1. triclinic La4 N6 Te6 Y2 Zr3 (space group P-1, no. 2): ML-r2SCAN maximum polar-mode LO frequency ωLO 680 cm^-1